{"compound": "MnFe3Ti2(PO4)6", "space_group": "R3", "method": "ML-r2SCAN+U", "mean sound speed [km/s]": 4.50}
{"compound": "Au3Zn2", "space_group": "P4/mmm", "method": "ML-r²SCAN", "mean sound speed [km/s]": 1.34}
{"compound": "Sc2MnZnC", "space_group": "P4/mmm", "method": "ML-r²SCAN", "mean sound speed [km/s]": 4.58}
{"compound": "Sn2O", "space_group": "Cmcm", "method": "ML-r²SCAN", "mean sound speed [km/s]": 1.81}
{"compound": "YNiRhAs2", "space_group": "I-4m2", "method": "ML-r²SCAN", "mean sound speed [km/s]": 2.43}
{"compound": "Ba3Ga2VO8", "space_group": "P-3m1", "method": "ML-r2SCAN+U", "mean sound speed [km/s]": 3.30}
{"compound": "LiAu2Si2", "space_group": "I4/mmm", "method": "ML-r²SCAN", "mean sound speed [km/s]": 1.67}
{"compound": "F4Ge2In", "space_group": "I4/mmm", "method": "ML-r²SCAN", "mean sound speed [km/s]": 1.43}